Neural-network predictions for materials that may not exist (not simulated directly)

Compound & Symmetry & Case & Functional & Work function [eV] \\
\hline
LaNiPO & P4/nmm & (100) surface & ML-DFT (PBEsol) & 3.48 \\